ML-r2SCAN+rVV10 with HSE06 band edges gives AgAlTe2(110) with an Ag(110) overlayer, lattice match 2 (remark: this method failed a lab check) an electron barrier of 1.17 eV.
ML-r2SCAN+rVV10 with HSE06 band edges gives InPO4(011) with a cubic TaN(100) overlayer (remark: this method failed a lab check) an electron barrier of 1.04 eV.
ML-r2SCAN+rVV10 with HSE06 band edges gives Pm-3m SrMg(100) on I-42d AgGaSe2(103) (remark: this method failed a lab check) an electron barrier of 0.02 eV.
ML-r2SCAN+rVV10 with HSE06 band edges predicts that Sb2Se3(100) with an IrSi(010) overlayer (remark: this method failed a lab check) has an electron barrier of 0.63 eV.
ML-r2SCAN+rVV10 with HSE06 band edges gives Fm-3m Rh(100) on Pnma LaInO3(100) (remark: this method failed a lab check) an electron barrier of 1.63 eV.
ML-r2SCAN+rVV10 with HSE06 band edges gives hexagonal CdSe(11-20) with a WN(0001) overlayer (remark: this method failed a lab check) an electron barrier of -0.38 eV.
ML-r2SCAN+rVV10 with HSE06 band edges predicts that InP(111)B with a MoP(10-10) overlayer (remark: this method failed a lab check) has an electron barrier of 0.48 eV.
ML-r2SCAN+rVV10 with HSE06 band edges predicts that LaSF(001) with a CuAu(101) overlayer (remark: this method failed a lab check) has an electron barrier of -0.07 eV.
ML-r2SCAN+rVV10 with HSE06 band edges predicts that Fm-3m CoSi2(110) on Cmcm Sr2Ta2O7(010) (remark: this method failed a lab check) has an electron barrier of 0.20 eV.
ML-r2SCAN+rVV10 with HSE06 band edges gives RbSmS2(0001) with a Na(110) overlayer (remark: this method failed a lab check; 4f levels left out) an electron barrier of 2.18 eV.
ML-r2SCAN+rVV10 with HSE06 band edges predicts that Cmcm TaB(010) on P4/nmm ThOS(001) (remark: this method failed a lab check) has an electron barrier of -0.23 eV.
ML-r2SCAN+rVV10 with HSE06 band edges predicts that cubic CdS(110) with a VH2(111) overlayer (remark: this method failed a lab check) has an electron barrier of 0.11 eV.
ML-r2SCAN+rVV10 with HSE06 band edges gives MgB4(100) with a ZrTe(10-10) overlayer (remark: this method failed a lab check) an electron barrier of 1.22 eV.
ML-r2SCAN+rVV10 with HSE06 band edges gives KN3(001) with a Pt3Te4(0001) overlayer (remark: this method failed a lab check) an electron barrier of 3.53 eV.
ML-r2SCAN+rVV10 with HSE06 band edges gives P63/mmc CrSb(10-10) on Pnma TcP3(100) (remark: this method failed a lab check) an electron barrier of 0.28 eV.
ML-r2SCAN+rVV10 with HSE06 band edges gives BaNiF6(11-20) with a Rh(100) overlayer (remark: this method failed a lab check) an electron barrier of 0.46 eV.
ML-r2SCAN+rVV10 with HSE06 band edges gives P63/mmc Os(10-10) on R-3m BaSiF6(11-20) (remark: this method failed a lab check) an electron barrier of 4.21 eV.
ML-r2SCAN+rVV10 with HSE06 band edges predicts that P-6m2 TaN(10-10) on P21/m ZrS3(001) (remark: this method failed a lab check) has an electron barrier of 0.83 eV.
ML-r2SCAN+rVV10 with HSE06 band edges predicts that MgSiAs2(001) with a Cs(100) overlayer (remark: this method failed a lab check) has an electron barrier of 0.67 eV.
ML-r2SCAN+rVV10 with HSE06 band edges predicts that NaHoS2(0001) with a Cu(110) overlayer (remark: this method failed a lab check; 4f levels left out) has an electron barrier of 1.14 eV.
ML-r2SCAN+rVV10 with HSE06 band edges gives Hf2N2S(01-11) with a TiGa3(112) overlayer (remark: this method failed a lab check) an electron barrier of 0.31 eV.
ML-r2SCAN+rVV10 with HSE06 band edges predicts that CsGeI3(11-20) with a Co2MnSn(110) overlayer (remark: this method failed a lab check) has an electron barrier of 0.78 eV.
ML-r2SCAN+rVV10 with HSE06 band edges predicts that P63/mmc Nb2AlC(0001) on Pnma SrZrO3(001) (remark: this method failed a lab check) has an electron barrier of 0.75 eV.
ML-r2SCAN+rVV10 with HSE06 band edges gives ZnS(100) [Fm-3m] with a Rh(100) overlayer (remark: this method failed a lab check) an electron barrier of 0.09 eV.